Estimated by a model fitted to DFT

aluminum diboride (10-11) deposited on hexagonal cadmium sulfide (0001)B was studied in ML-estimated r2SCAN+rVV10 (remark: this method failed a lab check: work of separation), where its work of separation equals 1.19 J/m².
Within ML-estimated r2SCAN+rVV10, nickel bromide (0001) deposited on iron diphosphide (010) is found to have a work of separation of 0.26 J/m².
Within ML-estimated r2SCAN+rVV10, KPrS₂(0001) deposited on potassium lanthanum sulfide (10-11) is found to have a work of separation of 0.54 J/m².
copper tantalum sulfide (100) deposited on perovskite calcium stannate (010) was studied in ML-estimated r2SCAN+rVV10, where its work of separation equals 1.08 J/m².
LuMg(110) deposited on tin dioxide (100) was studied in ML-estimated r2SCAN+rVV10 (remark: this method failed a lab check: work of separation), where its work of separation equals 5.27 J/m².
Within ML-estimated r2SCAN+rVV10, Fd-3m LiGa(111) on P4mm PbTiO3(100) (remark: this method failed a lab check: work of separation) is found to have a work of separation of 1.64 J/m².
Fm-3m YB12(111) on P63/mmc BN(0001) was studied in ML-estimated r2SCAN+rVV10 (remark: this method failed a lab check: work of separation), where its work of separation equals 0.34 J/m².
I-42d AgAlS2(101) on Immm RbO(001) was studied in ML-estimated r2SCAN+rVV10, where its work of separation equals 0.36 J/m².